Machine-learning estimates for real and hypothetical materials:

| Formula | Space group | Case | Functional | Remark | Result |
|---|---|---|---|---|---|
| WPdSeS3 | P3m1 | at 300 K | ML-r2SCAN+rVV10 | - | lattice thermal conductivity κ$_{pure}$ of isotopically pure material 45 W/mK |
| Na$_{2}$YPuS$_{4}$ | #10 | (110) face | ML-r2SCAN+D4 | - | ionization potential (IP) 4.18 eV |
| thallium bismuth sulfide | #166 | - | ML-r2SCAN and r2SCAN+rVV10 | - | ion-clamped dielectric constant 13.1 |
| K$_{3}$ZnO$_{3}$ | #12 | - | ML-HSE06 | - | predicted bandgap 2.86 eV |
| Ra5Ta4O15 | P-3m1 | interstitial Ra | ML-r2SCAN with HSE06 band edges | further charges may be stable | (+1/0) CTL above the VBM 4.50 eV |
| VGe7B14RuO40 | C2 | - | ML-r2SCAN | without LO-TO splitting | highest-frequency Γ mode without LO–TO splitting 1409 cm^-1 |
| HgZn$_{6}$O$_{7}$ | #4 | interstitial S | an ML model of the study of a defect (r2SCAN, against HSE06's band edges, with one trapped carrier's self-interaction removed) | further charges may be stable | energy of formation of the defect with the Fermi energy at the gap centre, in the growth limit that favours it 2.90 eV |
| ordered Ga$_{0.2}$Al$_{0.8}$As | #44 | (Al_Ga + Ga_Al) defect complex, charge: 0 | ML-r2SCAN+rVV10 | - | site-exchange energy for two neighboring atoms -0.01 eV |